Approximate values: calculated results with some random noise added.

Density functional theory with approximate hybrid DFT (HSE06) puts the binding energy (positive if bound) for neutral defects for the (Zn$_{\mathrm{Ga}}$–V$_{\mathrm{As}}$) defect complex in CuAu-I ordered In$_{0.5}$Ga$_{0.5}$As (ordered arrangement of the alloy atoms) at about 0.7 eV.
For a system consisting of the (S$_{\mathrm{Si}}$–S$_{\mathrm{Si}}$) defect complex in silicon (Si), the approximate hybrid DFT (HSE06) binding energy (positive if bound) for neutral defects is about 2.50 eV.
The predicted binding energy (positive if bound) for neutral defects for the (S$_{\mathrm{O}}$–S$_{\mathrm{O}}$) defect complex in β-gallium(III) oxide (C2/m), using approximate hybrid DFT (HSE06), is about -0.5 eV.
Turning to the (F$_{\mathrm{N}}$–Sn$_{\mathrm{Ga}}$) defect complex in gallium(III) nitride (GaN), the approximate hybrid DFT (HSE06) binding energy (positive if bound) for neutral defects amounts to 0.7 eV.
The table lists the approximate hybrid DFT (HSE06) binding energy (positive if bound) for neutral defects for the (As$_{\mathrm{Si}}$–N$_{\mathrm{Si}}$) defect complex in silicon (Si) as about 2.1 eV.
Density functional theory with approximate hybrid DFT (HSE06) puts the binding energy (positive if bound) for neutral defects for the (P$_{\mathrm{N}}$–Sc$_{\mathrm{Ga}}$) defect complex in gallium(III) nitride (GaN) at about -0.17 eV.
Within approximate hybrid DFT (HSE06), the binding energy (positive if bound) for neutral defects for the (P$_{\mathrm{C}}$–N$_{\mathrm{i}}$) defect complex in 4H-silicon carbide (remark: N_i can rearrange into a lower defect) comes to 0.9 eV.
The approximate hybrid DFT (HSE06) functional places the binding energy (positive if bound) for neutral defects for Al on Hf's site next to interstitial Cu in monoclinic HfO2 (P21/c) at about 5.34 eV.
The binding energy (positive if bound) for neutral defects obtained with approximate hybrid DFT (HSE06) for the (Ge$_{\mathrm{La}}$–Si$_{\mathrm{La}}$) defect complex in A-type lanthana is about 2.6 eV.
